Properties predicted by machine learning for real and hypothetical materials.

When cubic Er3AlN in Pm-3m, #221 is calculated with ML-DFT-PBEsol, the electron-phonon resistivity at 300 K is 22.5 μΩ·cm.
When triclinic Sc6Zn5Cu4AgMo in P1, #1 is calculated with ML-DFT-r2SCAN, the electron-phonon resistivity at 300 K is 68 μΩ·cm.